All values below are estimates from a machine-learned model of what the named method would give, not calculations or measurements. Some random noise has been added.

Turning to interstitial Al at the junction of Ni2Si and SiGe(110) (remark: an idealized interface), the estimated DFT (r2SCAN) interfacial segregation energy amounts to -3.1 eV.
In estimated hybrid DFT (HSE06), the binding energy (positive if they attract) (between neutral defects) associated with substitutional phosphorus on the germanium site complexed with an interstitial gold atom (P(Ge)–Auᵢ) in tetragonal GeO₂ is 2.5 eV.
[estimated r2SCAN+rVV10] The separation energy per unit area (after relaxation, impurity kept on the side that minimizes the energy) for a film of Rh(111) on β-YF3-type YF3(010) with O at 0.15 monolayer coverage at the interface (remark: this method failed a lab check: a work of adhesion's change between two substrates) is 0.4 J/m².
In this work, the work of separation for a film of Al(001) on rock salt-type MgO(001) with 3.8e14 atoms/cm² of N at the interface (remark: not checked against measurements) at the estimated DFT (r2SCAN) level is 0.75 J/m².
The estimated hybrid DFT (HSE06) result for the Eb (energy cost of separating the pair) for neutral pair from neutral constituents of the Al–N complex (Al_Hf–N_i) in o-hafnium(IV) oxide (Pca21) is 2.0 eV.
The estimated DFT (r2SCAN) value of the interfacial segregation energy (energy at the preferred interface site, taking the semiconductor interior as zero) for one Ru atom in an interstitial position at the interface of a-Al0.6Nd0.4O1.5 on Si(001) (remark: an idealized interface; a learned potential made the glass) is -0.4 eV.
